ML estimates for real and hypothetical materials:

According to ML-r2SCAN meta-GGA, crystalline HfTi in contact with a-HfO2, with 4.5 interfacial O atoms per nm² (remark: a learned potential made the glass; this method failed a lab check) has an effective work function of 3.55 eV. According to ML-r2SCAN meta-GGA, Co3Mo on amorphous HfO2 (remark: a learned potential made the glass; this method failed a lab check) has an effective work function of 4.20 eV. According to ML-r2SCAN meta-GGA, Ba3Au in contact with a-HfO2, with 7 interfacial O atoms per nm² (remark: a learned potential made the glass; this method failed a lab check) has an effective work function of 3.52 eV. According to ML-r2SCAN meta-GGA, crystalline Tc3Ta in contact with a-HfO2, with 4.5 interfacial O atoms per nm² (remark: a learned potential made the glass; this method failed a lab check) has an effective work function of 4.40 eV. According to ML-r2SCAN meta-GGA, crystalline Zr3AlC4 in contact with a-Al2O3 (remark: a learned potential made the glass; this method failed a lab check) has an effective work function of 3.54 eV. According to ML-r2SCAN meta-GGA, PtBe in contact with a-SiO2 (remark: a learned potential made the glass; this method failed a lab check) has an effective work function of 4.35 eV. According to ML-r2SCAN meta-GGA, crystalline AlTi in contact with a-HfO2, with 4.5 interfacial O atoms per nm² (remark: a learned potential made the glass; this method failed a lab check) has an effective work function of 3.75 eV. According to ML-r2SCAN meta-GGA, crystalline Zr3Nb in contact with a-ZrO2 (remark: a learned potential made the glass; this method failed a lab check) has an effective work function of 3.60 eV. At the ML-r2SCAN meta-GGA level, Re3Ni in contact with a-HfO2 (remark: a learned potential made the glass; this method failed a lab check) shows an effective work function of 4.19 eV. At the ML-r2SCAN meta-GGA level, crystalline YZrN2 on amorphous ZrO2 (remark: a learned potential made the glass; this method failed a lab check) shows an effective work function of 3.41 eV. At the ML-r2SCAN meta-GGA level, crystalline TaWN2 in contact with a-SiO2 (remark: a learned potential made the glass; this method failed a lab check) shows an effective work function of 4.77 eV. According to ML-r2SCAN meta-GGA, SiNb in contact with a-ZrO2 (remark: a learned potential made the glass; this method failed a lab check) has an effective work function of 4.02 eV. According to ML-r2SCAN meta-GGA, Bi3Fe in contact with a-HfO2 (remark: a learned potential made the glass; this method failed a lab check) has an effective work function of 4.37 eV. At the ML-r2SCAN meta-GGA level, Au3Ru on amorphous Al2O3 (remark: a learned potential made the glass; this method failed a lab check) shows an effective work function of 4.97 eV. According to ML-r2SCAN meta-GGA, NbTa in contact with a-HfO2, with 4.5 interfacial O atoms per nm² (remark: a learned potential made the glass; this method failed a lab check) has an effective work function of 3.96 eV. At the ML-r2SCAN meta-GGA level, Re3Hf in contact with a-Al2O3 (remark: a learned potential made the glass; this method failed a lab check) shows an effective work function of 3.88 eV. At the ML-r2SCAN meta-GGA level, Sc3Ca in contact with a-ZrO2 (remark: a learned potential made the glass; this method failed a lab check) shows an effective work function of 3.53 eV. According to ML-r2SCAN meta-GGA, largely disordered NbPt in contact with a-Al2O3 (remark: a learned potential made the glass; this method failed a lab check) has an effective work function of 4.41 eV. According to ML-r2SCAN meta-GGA, SrTc in contact with a-Al2O3 (remark: a learned potential made the glass; this method failed a lab check) has an effective work function of 3.26 eV. At the ML-r2SCAN meta-GGA level, crystalline Fe3Zr in contact with a-ZrO2 (remark: a learned potential made the glass; this method failed a lab check) shows an effective work function of 3.79 eV. At the ML-r2SCAN meta-GGA level, Ta3V in contact with a-HfO2, with 2 interfacial O atoms per nm² (remark: a learned potential made the glass; this method failed a lab check) shows an effective work function of 3.84 eV. At the ML-r2SCAN meta-GGA level, Be3Pt in contact with a-ZrO2 (remark: a learned potential made the glass; this method failed a lab check) shows an effective work function of 3.80 eV. According to ML-r2SCAN meta-GGA, LuSn in contact with a-ZrO2, with 2 interfacial O atoms per nm² (remark: a learned potential made the glass; this method failed a lab check) has an effective work function of 3.50 eV. According to ML-r2SCAN meta-GGA, LaZn in contact with a-Al2O3, with 4.5 interfacial O atoms per nm² (remark: a learned potential made the glass; this method failed a lab check) has an effective work function of 3.35 eV.